A machine-learned model estimated all of the following values to approximate the stated functional; they are not calculations or measurements. Some random noise has been added.

If you need the energy of segregation (dopant at the optimal interface site minus dopant in the semiconductor) for a single Al atom replacing Si at the interface between Rh and Si(111) (remark: an idealized interface), ML-predicted r2SCAN gives -0.88 eV.
[ML-predicted HSE06] The defect-pair binding energy for the first-neighbour pair formed by an extra H atom on the monolayer and the H adatom in monolayer MoS2 (remark: all defects neutral) is 2.8 eV.
The ML-predicted HSE06 value of the pair binding energy (neutral charge states, negative if unbound) for a single H interstitial in the first coordination shell of the S-on-As substitution in zinc-blende AlAs is 1.0 eV.
For the association energy (energy released on pairing, with all species neutral) of a substitutional In atom as a nearest neighbour of Au on the Ge sublattice in Ge (Fd-3m), ML-predicted HSE06 yields 0.9 eV.
In the ML-predicted HSE06 description of a single Zn interstitial adjacent to the Br_Si substitutional defect in SiGe, ordered as zinc blende (the real alloy is random) (remark: all defects neutral), the pairwise binding energy is 2.6 eV.
We consider GaSb with the Zn interstitial sitting right next to the Se_Sb substitutional defect (remark: all defects neutral), for which the ML-predicted HSE06 defect-defect binding energy is about 0.7 eV.
In ML-predicted r2SCAN, the solute segregation energy (energy with the dopant at its preferred interface site less that with it in the semiconductor) associated with an interstitial Ta atom sitting between the ScSi (CrB type) film and the SiGe(110) surface (remark: an idealized interface) is -2.4 eV.
Density functional theory with ML-predicted r2SCAN+rVV10 puts the work of separation (relaxed separated slabs minus the joined interface, per unit area, with the impurity on its preferred side) for a layer of Al(111) on a substrate of Ti-ended Ti5Si3(0001) (Mn5Si3 structure) with C at an areal density of 6.3 nm^-2 sandwiched between them (remark: this method has passed no lab check, and failed one on pairs that react) at 2.2 J/m2.
The ML-predicted HSE06 number for the trapping energy (energy released when the neutral cluster binds one more neutral interstitial) of one F atom in an interstitial position held at a complex of one vacancy and four Al on adjoining lattice sites in Ge is about 3.14 eV.
The ML-predicted HSE06 value of the pairwise binding energy for the first-neighbour pair formed by the Ta interstitial and Pt occupying one Ge site in Ge (Fd-3m) (remark: all defects neutral) is 1.60 eV.
